According to ML-r2SCAN, In3La3Y8 (C2/m, no. 12) has a permittivity at 633 nm (ε2) of 19.6.

At the ML-r2SCAN+rVV10 level, K4TlVCl12 (P63/m) shows an electron mass (in the ab plane) of 4.0 m_e.

According to ML-r2SCAN shifted to the HSE06 gap, AgCoF5Na (P-1, no. 2) has a birefringence at long wavelengths of 0.32.

At the ML-HSE06 level, AsOsTe (P21/c, no. 14) shows a reflectance below the gap of 0.351.

At the ML-r2SCAN level, Al4CrTi11 (Pnna, no. 52) shows a magnetisation of 0.013 T.

According to ML-r2SCAN, In35Mg5Sc16SiTi7 (I4/mmm, no. 139) has a reflectance (450 nm) of 53.9 %.

At the ML-r2SCAN with HSE06 band edges level, an interstitial H atom in copper(I) phosphate (P63, no. 173) (in the growth limit that most favours this defect) (remark: further charges may be stable) shows a formation energy with Fermi level at valence band top (charge +1) of 0.67 eV.

According to ML-r2SCAN, ScSe8Zr4 (R-3m, no. 166) has a longitudinal sound speed of 4.44 km/s.